Approximate values from a learned model for possibly hypothetical materials.

Calculations on monoclinic Ba₂PtIn₃ (Cm) with ML-r2SCAN yield a longitudinal wave velocity of 2.8 km/s.

Calculations on triclinic CaMgAl₄Ge₃ (P1̄) with ML-r2SCAN yield a longitudinal wave velocity of 5.4 km/s.